Estimates, from a fitted model

# ML-estimated thermal conductivity [W m⁻¹ K⁻¹]; ML-estimated volume per atom [Å³]; ML-estimated Debye temperature [kelvins]
HoNi4P12 | 8, 14.8, 530
SrAgI3 | 0.35, 37, 120
FeHCl2 | 1.9, 18.2, 230
hexagonal Mn1.08Co0.05Sb (P6_3/mmc, #194) | 7.5, 21, 250
Yb9S3BrO10 | 2.7, 15.7, 320
Ba1.004Sr0.9329Ca0.0491Fe0.011Mn0.003C2O6 | 1.4, 13.8, 350
RbHo(MoO4)2 (C2/c) | 2.6, 15.1, 290
H0.1Li0.9V2O4 | 3.6, 9.9, 600